Estimates, from a fitted model

# ML-estimated resistivity ρ [μΩ·cm]; ML-estimated ΔH_f [eV atom⁻¹]; ML-estimated mean atomic volume [Å³]; ML-estimated coefficient of thermal conductivity [W/(m K)]; ML-estimated highest optical mode frequency [wavenumbers]
rubidium iron phosphide RbFe$_2$P$_2$: 152 -0.55 19.79 5.4 429
Co$_2$GeC: 60 -0.04 10.46 17 710
Fe2TmB2C: 104 -0.47 10.72 14 971
barium silicide BaSi$_5$: 160 -0.23 20.8 7.8 444
Sr-Y-Sn compound Sr$_6$YSn$_6$: 149 -0.72 33.8 1.5 180
tantalum lithium silicide TaLiSi: 71 -0.42 14.99 14 529
Zr-Co-Sn compound Zr$_3$Co$_2$Sn$_4$: 126 -0.54 19.30 4.6 258
palladium selenide Pd$_6$Se: 44.6 -0.11 15.14 18 223
La$_2$Si$_4$Ni$_5$: 55 -0.71 15.98 17 351
potassium iron nickel phosphide KFe$_{1.96}$Ni$_{0.04}$P$_2$: 130 -0.56 18.32 6.2 437
Tb-Cu-Ga compound Tb$_3$CuGa$_7$: 41.7 -0.62 18.90 19 242
Ti$_2$Te$_2$As: 153 -0.89 22.6 5.8 306
Tm3Al3Ge2Si: 47.2 -0.67 19.33 18 374
Lu-Bi-Ir compound LuBiIr: 143 -0.73 22.3 3.5 174
Pd-Au compound PdAu$_2$: 3.65 -0.09 16.12 200 165
lanthanum scandium oxide La$_3$ScO$_3$: 91 -2.71 20.0 5.9 443
tantalum manganese telluride TaMnTe$_5$: 153 -0.35 28.2 2.9 217
Ti$_4$AlNSr$_2$: 109 -0.51 20.9 3.5 551
CeB$_3$Au: 49.4 -0.60 12.89 23 872
cubic Gd-Al compound Gd$_3$Al (Pm$\bar{3}$n): 152 -0.31 28.2 7.1 179